The (100) facet of La3AuSn3 intermetallic (space group #44) was studied in ML-r2SCAN, where its E_surf equals 0.84 J m⁻².

Within ML-r2SCAN+rVV10, the (101) facet of arsenic trisulfide (As4S6) (space group #14) is found to have an E_surf of 0.25 J m⁻².

Within ML-r2SCAN, the (001) facet of ScCoSi2 (scandium cobalt silicide) (space group #63) is found to have an E_surf of 1.65 J m⁻².

The (201) facet of Ir3Ca2Si (iridium calcium silicide) (space group #5) was studied in ML-r2SCAN, where its E_surf equals 1.51 J m⁻².